Neural-network predictions for possibly hypothetical materials.

When orthorhombic Co4 Ga15 Nb8 Ni3 (space group Cmmm, no. 65) is calculated with ML-r2SCAN meta-GGA, the minimum unscreened plasma energy over polarizations is 1.7 eV.

We ran ML-r2SCAN+rVV10 on monoclinic Ba4 Cl1 I1 S2 (space group P2/m, no. 10) and found that its minimum unscreened plasma energy over polarizations is 2.9 eV.

When rhombohedral Al4 Co2 Ni1 Pd1 (space group R-3m, no. 166) is calculated with ML-r2SCAN meta-GGA, the minimum unscreened plasma energy over polarizations is 5.8 eV.

When tetragonal Al1 Pd6 Sc1 (space group P4/mmm, no. 123) is calculated with ML-r2SCAN meta-GGA, the minimum unscreened plasma energy over polarizations is 4.0 eV.

We ran ML-r2SCAN meta-GGA on YMgPt2Ge2 (space group P-3m1) and found that its minimum unscreened plasma energy over polarizations is 4.7 eV.

We ran ML-r2SCAN meta-GGA on tetragonal La1 O2 Tb2 (space group I4/mmm, no. 139) and found that its minimum unscreened plasma energy over polarizations is 2.2 eV.

When triclinic Co1 Pd1 Zr2 (space group P-1, no. 2) is calculated with ML-r2SCAN meta-GGA, the minimum unscreened plasma energy over polarizations is 2.5 eV.

We ran ML-r2SCAN meta-GGA on monoclinic Co2 Cu1 Ga1 Sc4 (space group Pc, no. 7) and found that its minimum unscreened plasma energy over polarizations is 1.9 eV.

We ran ML-r2SCAN meta-GGA on orthorhombic B3 Ir4 Pt2 (space group Amm2, no. 38) and found that its minimum unscreened plasma energy over polarizations is 3.8 eV.

We ran ML-r2SCAN meta-GGA on orthorhombic Ag4 Sr3 (space group Immm, no. 71) and found that its minimum unscreened plasma energy over polarizations is 3.6 eV.

When orthorhombic Ca2 In1 Ir1 Pt2 (space group Ibam, no. 72) is calculated with ML-r2SCAN meta-GGA, the minimum unscreened plasma energy over polarizations is 2.2 eV.

When tetragonal Ga1 Mo1 Rh9 Zr24 (space group P4/mmm, no. 123) is calculated with ML-r2SCAN meta-GGA, the minimum unscreened plasma energy over polarizations is 2.4 eV.

When Ca2Pd3Zn6 (space group P-62m) is calculated with ML-r2SCAN meta-GGA, the minimum unscreened plasma energy over polarizations is 4.8 eV.

When hexagonal As4 Pd6 Y1 (space group P-6m2, no. 187) is calculated with ML-r2SCAN meta-GGA, the minimum unscreened plasma energy over polarizations is 3.0 eV.

When tetragonal Ag1 Pd3 S4 (space group P42/m, no. 84) is calculated with ML-r2SCAN meta-GGA, the minimum unscreened plasma energy over polarizations is 1.4 eV.

We ran ML-r2SCAN meta-GGA on tetragonal Au1 Pd4 Sc5 (space group I41/a, no. 88) and found that its minimum unscreened plasma energy over polarizations is 5.4 eV.